Estimates, from a fitted model

Columns: ML-estimated band-gap energy [eV]; ML-estimated thermal conductivity k [W m⁻¹ K⁻¹]; ML-estimated linear thermal expansion coefficient [×10⁻⁶ K⁻¹]; ML-estimated formation enthalpy [eV/atom]; ML-estimated volume modulus [GPa]
Rb2PtBr6, 1.81 0.65 42 -1.19 13.9
MnPHC3O2, 2.99 4.16 14 -0.70 36.0
KAg2SbO3, 2.62 0.69 19 -1.08 33.3
CdAsSe3, 1.77 0.91 13 -0.31 34.7
CuS0.9Te0.1, 1.02 1.98 15 -0.24 70
La4Mn0.05Se2.95O4, 1.74 2.43 13 -3.08 77
SrAg4Se3, 1.03 0.422 21 -0.65 50.0
LiIn0.98Al0.02Se2, 2.74 3.69 10 -0.99 35.8
Te0.04PbS0.96, 0.44 1.56 21 -0.49 52
Rb2WSe4, 1.97 0.84 33 -0.90 13.3
Na2Cs2HfSm4S10, 2.56 0.78 18 -2.02 41.5
Ni3V0.4P1.6O8, 3.19 4.26 9 -1.98 129
K2Re2S5, 1.35 1.70 22 -0.84 24.5
Cs2Sn0.3Ir0.7Cl6, 1.73 0.62 35 -1.54 11.6
As6Bi3Ca2S20Tl3, 1.51 0.56 15 -0.47 29.2
RbAg5(AsS4)2, 1.99 0.281 14 -0.30 39.2
TlCu3TiSe4, 1.50 0.95 13 -0.60 41.8
Ca5ZrBi4O13, 3.33 1.26 11 -2.44 68
Ba2YAl0.85Ga0.15Te5, 1.38 0.64 14 -1.52 32.3
Ho0.96Y0.04PS, 1.31 2.50 11 -1.75 98
PPbBrN2, 2.82 1.63 13 -0.50 57
HoAgTe2, 1.21 0.92 13 -1.02 45.2
Tl2HgSe2, 1.16 0.397 24 -0.30 22.0
Se2.3In1.65Cu0.7, 1.18 2.56 8 -0.54 49.2